{"compound": "AlY2N3", "space_group": "C2/m", "method": "ML-HSE06", "estimated VBM–CBM gap [eV]": 2.1}
{"compound": "WSn16Zr6CeO48", "space_group": "C2/m", "method": "ML-HSE06", "estimated VBM–CBM gap [eV]": 1.1}
{"compound": "TiNaKCl6", "space_group": "P21", "method": "ML-HSE06", "estimated VBM–CBM gap [eV]": 3.6}
{"compound": "InZn11S8Se4", "space_group": "P1", "method": "ML-HSE06", "estimated VBM–CBM gap [eV]": 1.1}